CaHfP2O8 in No. 12; ML-DFT-HSE06; estimated energy band gap 6.3 eV
Ti3HfSr4O12 in No. 2; ML-DFT-HSE06; estimated energy band gap 3.7 eV
ordered In0.5Ga1.5Se3 in No. 160; ML-HSE06+D3; estimated energy band gap 1.0 eV
Sr5GeP2 in P4322; an ML model of an optimally tuned hybrid with spin-orbit coupling; estimated energy band gap 1.0 eV
Ca7SiN6 in Pbcn; ML-DFT-HSE06; estimated energy band gap 2.8 eV
VAlSi7O18 in No. 2; ML-DFT-HSE06; estimated energy band gap 4.5 eV
Mg5Sc3Zn4Ga9O27 in Cm; ML-DFT-HSE06; estimated energy band gap 4.3 eV
Be4As2S in No. 156; ML-DFT-HSE06; estimated energy band gap 1.1 eV
Ba2SiSe3S in No. 4; ML-DFT-HSE06; estimated energy band gap 3.5 eV
PmKP4O12 in No. 4; ML-DFT-HSE06 (remark: 4f levels left out); estimated energy band gap 7.5 eV
Ga4Al5Na17As2O27 in No. 143; ML-DFT-HSE06; estimated energy band gap 4.2 eV
Mn16LaSr7O48 in No. 162; ML-DFT-HSE06; estimated energy band gap 0.0 eV